Sr4Au5Ge3 (#8), neutral missing germanium atom (v(Ge)), germanium-rich environment; ML-DFT (r2SCAN); formation energy 1.45 eV
Sr2Mg2P3 (C2/m), neutral Mg vacancy, Mg-rich; ML-r2SCAN+rVV10; formation energy 3.09 eV
Rb2AuBr5 (#107), neutral missing bromine atom (v(Br)), bromine-rich environment; ML-r2SCAN+rVV10; formation energy 0.78 eV
Li3O (#129), neutral missing oxygen atom (v(O)), oxygen-rich environment; ML-DFT (r2SCAN); formation energy 6.76 eV
Ra2BiTaO6 (#12), neutral missing bismuth atom (v(Bi)), bismuth-rich environment; ML-DFT (r2SCAN); formation energy 3.32 eV
Rb2CuVTe4 (#70), neutral missing copper atom (Va(Cu)), copper-rich environment; ML-r2SCAN+rVV10; formation energy 1.09 eV
MgBiGaSe4 (#82), neutral missing selenium atom (v(Se)), selenium-rich environment; ML-r2SCAN+rVV10; formation energy 2.17 eV
Y4CuPt3Si4 (#194), neutral missing copper atom (v(Cu)), copper-rich environment; ML-DFT (r2SCAN); formation energy 1.54 eV
Ca5Si6Sb6Ru10 (#38), neutral missing calcium atom (v(Ca)), calcium-rich environment; ML-DFT (r2SCAN); formation energy 3.11 eV
Y8CN3S4 (#166), neutral missing nitrogen atom (v(N)), nitrogen-rich environment; ML-DFT (r2SCAN); formation energy 4.40 eV
Ca6Mg2Ti3O14 (#38), neutral missing oxygen atom (v(O)), oxygen-rich environment; ML-DFT (r2SCAN); formation energy 5.65 eV
Mg4Al6O12Te (#217), neutral missing magnesium atom (v(Mg)), magnesium-rich environment; ML-DFT (r2SCAN); formation energy 8.69 eV
Zn5SSe4 (#119), neutral missing zinc atom (v(Zn)), zinc-rich environment; ML-r2SCAN+rVV10; formation energy 3.73 eV
Sr3CaS7 (#223), neutral missing calcium atom (v(Ca)), calcium-rich environment; ML-DFT (r2SCAN); formation energy 6.12 eV
HgCd3Te4 (#215), neutral missing tellurium atom (v(Te)), tellurium-rich environment; ML-r2SCAN+rVV10; formation energy 2.12 eV
CaLa2Zn3Cu3Sb6 (#157), neutral missing lanthanum atom (v(La)), lanthanum-rich environment; ML-DFT (r2SCAN); formation energy 4.45 eV
PIrTeO6 (P-31c), neutral O vacancy, O-rich; ML-DFT (r2SCAN); formation energy 2.84 eV
C10H6N2O4S2 (#14), neutral missing oxygen atom (v(O)), oxygen-rich environment; ML-DFT (r2SCAN); formation energy 2.04 eV
Ca7ZrSi8 (P-1), neutral Zr vacancy, Zr-rich; ML-DFT (r2SCAN); formation energy 2.74 eV
Mg3O2Cu18 (#227), neutral missing magnesium atom (v(Mg)), magnesium-rich environment; ML-DFT (r2SCAN); formation energy 2.47 eV
In7BP8 (#216), neutral missing phosphorus atom (v(P)), phosphorus-rich environment; ML-r2SCAN+rVV10; formation energy 2.19 eV
BaCeAs2 (#227), neutral missing arsenic atom (v(As)), arsenic-rich environment; ML-DFT (r2SCAN); formation energy 2.41 eV
C8H12N2O3 (#2), neutral missing oxygen atom (v(O)), oxygen-rich environment; ML-DFT (r2SCAN); formation energy 2.62 eV
Ba3Mn3O8 (Cmmm), neutral O vacancy, O-rich; ML-DFT (r2SCAN); formation energy 2.80 eV
CaScHfN3 (P3112), neutral N vacancy, N-rich; ML-DFT (r2SCAN); formation energy 3.40 eV
Pd5SbSe (P4/mmm), neutral Sb vacancy, Sb-rich; ML-DFT (r2SCAN); formation energy 1.46 eV
VFe6Si6 (#71), neutral missing silicon atom (Va(Si)), silicon-rich environment; ML-DFT (r2SCAN); formation energy 1.92 eV
Sn7SiO16 (#71), neutral missing oxygen atom (v(O)), oxygen-rich environment; ML-DFT (r2SCAN); formation energy 4.10 eV
Ag2ZnSnO4 (P1), neutral Zn vacancy, Zn-rich; ML-DFT (r2SCAN); formation energy 5.39 eV
Ti2PdBi (P-3m1), neutral Ti vacancy, Ti-rich; ML-DFT (r2SCAN); formation energy 1.30 eV
C4H8N2S3 (#14), neutral missing nitrogen atom (v(N)), nitrogen-rich environment; ML-r2SCAN+rVV10; formation energy 1.74 eV
CaMgS2 (#156), neutral missing sulfur atom (v(S)), sulfur-rich environment; ML-r2SCAN+rVV10; formation energy 4.79 eV